# Values estimated by a neural network for materials that may not exist (not calculations)

compound & functional & remark & density ρ [g/cm^3] \\
\hline
a-As-Nb-Se-Ge (29 at.% Nb, 15 at.% Se and 10 at.% Ge, balance As) & ML-r²SCAN+rVV10 & a learned potential made the glass & 5.89 \\